README: all listed values are machine-learned estimates of what the stated method would give and should not be cited as calculations or measurements. Some random noise has been added.

When Sn(100) on rock salt-type BaO(001) with an amount of B equivalent to 0.40 ML where the two meet (remark: this method failed a lab check: a work of adhesion's change between two substrates) is treated with surrogate r2SCAN+rVV10, the relaxed work of adhesion is about 1.48 J/m².
With the surrogate HSE06 functional, the association energy (energy released on pairing, with all species neutral) for Cr on the Ge sublattice in the first coordination shell of an extra Nb atom between lattice sites in germanium works out to 2.5 eV.
With surrogate r2SCAN+rVV10, the relaxed adhesion energy (work per area to split the interface, minimized over which surface keeps the impurity) for an overlayer of NiAl(110) on Co2Si-type Ni2Si(210) with Ti impurities at 9.7e14 cm⁻² at the buried interface (remark: this method has passed no lab check, and failed one on pairs that react) is about 3.80 J/m2.
Estimated neutral-pair binding energy (positive when the pair is more stable than its separate neutral parts) for the Cu-on-Ge substitution and substitutional Mg on the Ge site side by side in SiGe, ordered as zinc blende (the real alloy is random) (surrogate HSE06): 0.5 eV.
Modelling the Bi_Si substitutional defect at the interface of Si(001) with an overlayer of ScNi (remark: an idealized interface) with surrogate r2SCAN, one finds that the segregation energy (energy change on moving the dopant from inside the semiconductor to its most stable interface site) is -1.19 eV.
